Machine-learning estimates, not calculations

Compound & Case & Functional & Result \\
\hline
monoclinic HfO2 & substitutional selenium on the oxygen sublattice paired with a N_i interstitial & ML-predicted HSE06 & binding energy at E_F = the conduction band's bottom 0.33 eV \\
4H-SiC & S substituting for C next to a Sb_C substitution & ML-estimated HSE06 & binding energy (Fermi level at mid-gap) -0.88 eV \\